Rough figures, taken from calculations and perturbed at random

zinc-blende AlAs, (Hᵢ + Vac_Al) complex | approximate DFT-HSE06 (remark: v_Al–H_i can rearrange into a lower defect; v_Al can rearrange into a lower defect) | complex binding energy for (Vac_Al-Hᵢ)⁺ formed from Vac_Al⁰ + Hᵢ⁺ (energy released on pairing): 0.98 eV
GaN (space group P63mc), Br migration by the interstitial mechanism, wurtzite, charge -1 | approximate DFT-r2SCAN | migration barrier for 3D percolation: 1.49 eV